Throughout this document, values are a machine-learned model's estimates of what the named functional would produce, not calculations or measurements. Some random noise has been added.

For the binding energy (energy released when two neutral defects form a neutral pair) of SiO2 (P3221) containing Ca substituting for Si and Te on the O sublattice as nearest neighbours, ML-predicted HSE06 yields 4.4 eV.
In the ML-predicted r2SCAN description of interstitial Fe at the plane of contact between Rh2Ge and Ge(111) (remark: an idealized interface), the segregation energy is -2.0 eV.
Next is interstitial Zn located at the Si(111)/VCoSi boundary (remark: an idealized interface), where ML-predicted r2SCAN puts the segregation energy per atom (most stable interface position minus a position inside the semiconductor) at -1.4 eV.
Density functional theory with ML-predicted HSE06 puts the binding energy for one Al atom in an interstitial position as a nearest neighbour of one Pt atom in place of a host Si atom in silicon (remark: all defects neutral) at about 2.5 eV.
Checked the ML-predicted r2SCAN+rVV10 film-substrate work of separation (including relaxation, with the impurity remaining on the surface where it is more stable) for an interface holding an amount of N equivalent to 0.86 ML between Cd(0001) and B-ended AlB2(0001) (aluminium diboride structure) (remark: this method has passed no lab check, and failed one on pairs that react) and got 0.79 J/m².
We consider the Cr_i defect at an interface site in the Lu (hcp)/SiGe(110) stack (remark: an idealized interface), for which the ML-predicted r2SCAN solute segregation energy (energy with the dopant at its preferred interface site less that with it in the semiconductor) is -2.61 eV.
Method: ML-predicted HSE06; property: binding energy (drop in energy from two distant neutral defects to one neutral pair); structure: As on the O sublattice in the first coordination shell of the As_Ga substitutional defect in crystalline InGaZnO4, with Ga and Zn ordered in rows; value: 2.4 eV.
Result for the first-neighbour pair formed by a substitutional Br atom and one Sn atom in place of a host C atom in diamond, ML-predicted HSE06 level, neutral binding energy (referenced to the two isolated neutral defects, positive if pairing is favoured): -0.2 eV.
For In(101) on Al-ended Ta2AlC(0001) (211 MAX structure) with 0.20 ML of Cr where the two meet (remark: not checked against measurements), ML-predicted r2SCAN gives the impurity-modified work of separation as 1.36 J/m².
Within the ML-predicted r2SCAN approximation, the segregation energy per atom (most stable interface position minus a position inside the semiconductor) for a single Te atom replacing Si at the plane of contact between PdSn3 (relaxed from COD 1536193) and Si(001) (remark: an idealized interface) takes the value -1.7 eV.
Checked the ML-predicted r2SCAN+rVV10 relaxed separation energy per unit area for the Ag(111)/Mo-ended A15-type Mo3Si(001) boundary decorated with 4.2e14 atoms/cm² of S (remark: this method has passed no lab check, and failed one on pairs that react) and got 1.1 J/m².
Next is the amorphous Al2Ti2O7/Si(001) interface with the Cl interstitial (remark: an idealized interface; a learned potential made the glass), where ML-predicted r2SCAN puts the dopant segregation energy (best interface site relative to the semiconductor interior, negative if the interface is preferred) at about -4.4 eV.
For a system consisting of a film of Na(110) on B-ended aluminium diboride-type ZrB2(0001) with Al impurities at 6.4e14 cm⁻² at the interface (remark: not checked against measurements), the ML-predicted r2SCAN interfacial work of separation (both surfaces relaxed, impurity retained by the one that binds it more strongly) is about 1.52 J/m2.
Going by ML-predicted HSE06, the binding energy for a pair of adjacent defects in LaAlO3 (R-3c) comprising the W_i defect and N substituting for O (remark: all defects neutral) should be about 3.9 eV.
System: the nearest-neighbour configuration of substitutional Ta and Ta at a site normally held by Si in silicon; functional: ML-predicted HSE06; association energy (energy released on pairing, with all species neutral): 2.45 eV.
